At the ML-r2SCAN+rVV10 level, Pb(111) on YAlO3(100) (orthorhombic perovskite structure) (remark: this method failed a lab check) shows a reversible work per unit area to separate the interface into two free surfaces of 0.59 J m-2.
At the ML-HSE06 + SOC level, the Ga<sub>0.0625</sub>In<sub>0.9375</sub>As/AlSb interface on In<sub>0.125</sub>Al<sub>0.875</sub>Sb(001) (remark: this method failed a lab check) shows a valence band offset (In<sub>0.9375</sub>Ga<sub>0.0625</sub>As relative to AlSb) of -0.05 eV.
At the ML-r2SCAN+rVV10 level, amorphous In44Ga34Zn13Si9 oxide (remark: a learned potential made the glass) shows a density ρ of 5.78 g cm⁻³.
According to an ML model of a dielectric-dependent hybrid + SOC, AgTaO3/NaNb0.5Sb0.5O3 on KTaO3(001) (remark: this method failed a lab check) has a conduction band offset (NaNb<sub>0.5</sub>Sb<sub>0.5</sub>O<sub>3</sub> relative to AgTaO<sub>3</sub>) of 0.11 eV.
At the ML-r²SCAN level, Sr<sub>2</sub>Th<sub>4</sub>H<sub>13</sub> (Pmm2, orthorhombic) shows a plasma frequency of 2.31 eV.
According to ML-r2SCAN with HSE06 band edges, LaPt5 on Si(001), with segregated S (remark: this method failed a lab check) has a φ<sub>Bn</sub> of 0.54 eV.
According to ML-r2SCAN+rVV10, a (10-1)-oriented NaNbVBi<sub>2</sub>Te<sub>6</sub> surface (C2, monoclinic) (from the bulk band edges) has an ionization energy of 4.72 eV.
At the ML-r2SCAN+rVV10 level, an AlAsO<sub>4</sub>(0001)/Ga<sub>2</sub>Te<sub>5</sub>(100) stack, coincidence cell 2 (remark: this method failed a lab check) shows a work per unit area to separate the interface into two free surfaces of 0.34 J m-2.